Estimated by a model fitted to DFT

Calculations on P$_{Hf}$-F$_{O}$ in monoclinic HfO$_{2}$ with ML-predicted HSE06 hybrid DFT yield a binding energy E$_{b}$ for F$_{O}^{-}$ + P$_{Hf}^{3-}$ -> (F$_{O}$–P$_{Hf}$)$^{4-}$ (> 0 is attractive) of 1.66 eV.

With ML-estimated HSE06 hybrid DFT, we obtain for a defect pair of a vanadium interstitial and tungsten on the indium site in bixbyite In$_{2}$O$_{3}$ a binding energy E$_{b}$ for Fermi level at the host's own trapped hole's level (> 0 is attractive) of -2.64 eV.

Calculations on Na$_{i}$-V$_{Si}$ in alpha-quartz SiO$_{2}$ (P3$_{2}$21) with surrogate HSE06 hybrid DFT yield a binding energy E$_{b}$ for Fermi energy at the conduction band edge (> 0 is attractive) of 3.38 eV.

With ML-predicted HSE06 hybrid DFT, we obtain for Sr on Ga's site next to Ti on Ga's site in wurtzite GaN (P63mc) a binding energy E$_{b}$ for neutral pair from neutral constituents (> 0 is attractive) of 2.97 eV.